Estimated by a model fitted to DFT

## Fm-3m Ni(100) on R-3m Pt2Te3(0001)
ML-r²SCAN+rVV10 results
work of separation: 1.96 J/m^2

## YSb (100) [Fm-3m] on top of Ta4N5 (001) [I4/m]
ML-r²SCAN+rVV10 results
work of separation: 1.2 J/m^2

## Cmcm ScSi(001) on Fm-3m Na2Se(111)
ML-r²SCAN+rVV10 results
remark: this method failed a lab check: work of separation
work of separation: 0.42 J/m^2

## PdCoO2 (01-12) [R-3m] on top of Li (110) [Im-3m]
ML-r²SCAN+rVV10 results
work of separation: 2.64 J/m^2

## Ibam Ti6Ge5(010) on F-43m HfPdSn(110)
ML-r²SCAN+rVV10 results
remark: this method failed a lab check: work of separation
work of separation: 2.71 J/m^2

## NdSb (100) [Fm-3m] on top of Er (10-11) [P6_3/mmc]
ML-r²SCAN+rVV10 results
work of separation: 1.75 J/m^2

## HfRu (110) [Pm-3m] on top of BN (0001) [P6_3/mmc]
ML-r²SCAN+rVV10 results
remark: this method failed a lab check: work of separation
work of separation: 0.69 J/m^2

## CoAl (110)–baddeleyite-structured HfO2 (−111) interface
ML-r²SCAN+rVV10 results
remark: this method failed a lab check: a work of adhesion's change between two substrates
work of separation: 1.25 J/m^2